Formula  Symmetry  Method  Result
LaZnGa4  Cmcm, no. 63  ML-DFT (r2SCAN)  plasma frequency 4.8 eV
Pt(111)/Al2SiO5(101) (andalusite type) interface  -  ML-r2SCAN+rVV10 with HSE06 band edges  n-type Schottky barrier height 3.7 eV